1. La2O2S (0001) (P-3m1)/Ca2PI (0001) (R-3m) heterostructure, fit 2: ML-r²SCAN+rVV10 with HSE06 band edges conduction-band edge of the film above that of the substrate 1.65 eV
2. hexagonal Sr3Rh2TeO9 in P63/mmc: ML-r2SCAN meta-GGA frequency of the highest phonon mode 769 cm-1
3. tetragonal Ba2Ag4Rh3Ga in P-4m2: ML-r2SCAN meta-GGA bandwidth of hyperbolic dispersion 0.000 eV
4. hexagonal Cs2C9 in P6/mmm: ML-r2SCAN meta-GGA ε_1 at 633 nm -1.0